Surrogate-model predictions for known or invented materials:

## Cs4TeI2 (I4/mmm)
ML-r²SCAN+rVV10 results
hole effective mass in the ab plane: 2.44 m_0

## Ni2CrF6 (No. 136)
ML-r²SCAN+U results
hole effective mass in the ab plane: 10.3 m_0

## Ca3LaRu4O14 (R-3m)
ML-DFT (r2SCAN) results
hole effective mass in the ab plane: 2.27 m_0

## Ba3Ca2SeO9 (No. 111)
ML-DFT (r2SCAN) results
hole effective mass in the ab plane: 2.41 m_0

## Li2TlSbBr6 (No. 148)
ML-r²SCAN+rVV10 results
hole effective mass in the ab plane: 0.71 m_0

## CaB2S4 (No. 167)
ML-r²SCAN+rVV10 results
hole effective mass in the ab plane: 1.26 m_0

## Ca7In4WO16 (No. 132)
ML-DFT (r2SCAN) results
hole effective mass in the ab plane: 1.24 m_0

## Li2Ca3Zn2P4 (No. 164)
ML-r²SCAN+rVV10 results
hole effective mass in the ab plane: 0.32 m_0